- Ge26 Hf26 S1 Tc1 (P4/nmm): ML-r²SCAN+rVV10 predicted band gap 0.00 eV
- chromium titanium nitride CrTi4N4 (I4/m): ML-r²SCAN predicted band gap 0.00 eV
- ZnScNb2N5 (Pnma): ML-r²SCAN predicted band gap 0.99 eV
- Ag2 Cu7 In1 Rh2 Sr1 (C2/m): ML-r²SCAN predicted band gap 0.00 eV
- Pd8 Sb1 Te2 (C2/m): ML-r²SCAN predicted band gap 0.00 eV
- Ca4 H8 N2 (C2/m): ML-r²SCAN predicted band gap 2.47 eV
- Br1 La1 O4 (Pnma): ML-r²SCAN predicted band gap 4.50 eV
- Mn2Au3 (C222): ML-r²SCAN predicted band gap 0.00 eV